Surrogate-model predictions

## Fm-3m NbN(100) on Cmcm TaB(010)
surrogate r²SCAN+rVV10 results
work of separation: 3.63 J/m^2

## Ti(0001)/Pd2Si(0001) interface
surrogate r²SCAN+rVV10 results
remark: this method has passed no lab check, and failed one on pairs that react
work of separation: 4.02 J/m^2

## Ti3InN(110) (Pm-3m) on top of In(110) (I4/mmm)
surrogate r²SCAN+rVV10 results
work of separation: 2.83 J/m^2

## Mo2N(001) (I4_1/amd) on top of Ta2Se(001) (P4/nmm)
surrogate r²SCAN+rVV10 results
work of separation: 1.13 J/m^2

## Ni(001)/Al2SiO5(001) interface
surrogate r²SCAN+rVV10 results
remark: this method failed a lab check: a work of adhesion's change between two substrates
work of separation: 1.2 J/m^2

## Fe2B(001) (I4/mcm) on top of Au(111) (Fm-3m)
surrogate r²SCAN+rVV10 results
work of separation: 3.19 J/m^2

## TiAl3(101) (I4/mmm) on top of MnPt(101) (P4/mmm)
surrogate r²SCAN+rVV10 results
work of separation: 3.52 J/m^2

## TiB2(0001) (P6/mmm) on top of Ti3AlN(110) (Pm-3m)
surrogate r²SCAN+rVV10 results
work of separation: 6.6 J/m^2

## ZnAl2S4(110) (Fd-3m) on top of GeTe(110) (Fm-3m)
surrogate r²SCAN+rVV10 results
work of separation: 0.54 J/m^2

## Ir(111)/GaN(11−20) interface
surrogate r²SCAN+rVV10 results
remark: this method failed its lab check
work of separation: 2.23 J/m^2

## YNi2(111) (Fd-3m) on top of Ga(100) (Cmce)
surrogate r²SCAN+rVV10 results
work of separation: 3.31 J/m^2

## NbGa3(001) (I4/mmm) on top of ThOS(001) (P4/nmm)
surrogate r²SCAN+rVV10 results
remark: this method failed a lab check: work of separation
work of separation: 1.59 J/m^2

## CdTe(110) (F-43m) on top of Se(10-10) (P3_121)
surrogate r²SCAN+rVV10 results
work of separation: 0.19 J/m^2

## P4/mmm NbIr(110) on Fm-3m Cu(110)
surrogate r²SCAN+rVV10 results
work of separation: 3.63 J/m^2

## Fm-3m Cu(100) on Pm-3m Ni3Ge(100)
surrogate r²SCAN+rVV10 results
work of separation: 5.14 J/m^2

## Fm-3m Ni(100) on I4/mcm W2B(211)
surrogate r²SCAN+rVV10 results
work of separation: 5 J/m^2

## LaRh(010) (Cmcm) on top of Zr2Ni(211) (I4/mcm)
surrogate r²SCAN+rVV10 results
work of separation: 2.39 J/m^2

## P63/mmc Nd(0001) on P63/mmc Dy(0001)
surrogate r²SCAN+rVV10 results
work of separation: 2.26 J/m^2

## YSe(100) (Fm-3m) on top of Bi2O2Se(103) (I4/mmm)
surrogate r²SCAN+rVV10 results
remark: this method failed a lab check: work of separation
work of separation: 1.61 J/m^2

## Ta5N6(0001) (P6_3/mcm) on top of Zr2InN(0001) (P6_3/mmc)
surrogate r²SCAN+rVV10 results
work of separation: 2.64 J/m^2

## Zr5Te4(100) (I4/m) on top of Mo(111) (Im-3m)
surrogate r²SCAN+rVV10 results
work of separation: 2.4 J/m^2

## Fe(110) (Im-3m) on top of InAs(110) (F-43m)
surrogate r²SCAN+rVV10 results
remark: this method failed a lab check: work of separation
work of separation: 2.12 J/m^2

## LaRu2(100) (Fd-3m) on top of Mo3Ge(100) (Pm-3n)
surrogate r²SCAN+rVV10 results
work of separation: 4.3 J/m^2

## Fm-3m KH(100) on Pm-3m SrZrO3(100)
surrogate r²SCAN+rVV10 results
work of separation: 1.56 J/m^2

## La(0001) (P6_3/mmc) on top of NbP(101) (I4_1md)
surrogate r²SCAN+rVV10 results
work of separation: 3.39 J/m^2

## Ni3Se2(10-11) (R32) on top of Yb(110) (Fm-3m)
surrogate r²SCAN+rVV10 results
work of separation: 2.15 J/m^2

## MnIr(110) (P4/mmm) on top of LiAlSi(100) (F-43m)
surrogate r²SCAN+rVV10 results
remark: this method failed a lab check: work of separation
work of separation: 3.37 J/m^2

## LiPb(10-11) (R-3m) on top of BPO4(100) (I-4)
surrogate r²SCAN+rVV10 results
remark: this method failed a lab check: work of separation
work of separation: 0.87 J/m^2

## Fm-3m Cu(110) on R-3m RbLuO2(10-14)
surrogate r²SCAN+rVV10 results
remark: this method failed a lab check: work of separation
work of separation: 0.82 J/m^2

## Pt3Sn(111) on HfO2(110) (polar orthorhombic hafnia structure)
surrogate r²SCAN+rVV10 results
remark: this method failed a lab check: a work of adhesion's change between two substrates
work of separation: 1.5 J/m^2

## AgInO2(01-12) (R-3m) on top of Bi2O2Se(112) (I4/mmm)
surrogate r²SCAN+rVV10 results
work of separation: 0.87 J/m^2

## Mo(110)/LaGaO3(010) interface
surrogate r²SCAN+rVV10 results
remark: this method failed a lab check: a work of adhesion's change between two substrates
work of separation: 2.88 J/m^2